ML estimates for possibly hypothetical materials (not calculations)

| Crystal | Functional | Remark | Formation energy [eV/atom] |
|---|---|---|---|
| non-crystalline Si19La15.4Sr2.2O63.4 | ML-r2SCAN+rVV10 | a learned potential made the glass | -3.39 |
| non-crystalline silicon-arsenic-tellurium (56 at.% Si, 25 at.% As and 19 at.% Te) | ML-r2SCAN+rVV10 | a learned potential made the glass | 0.09 |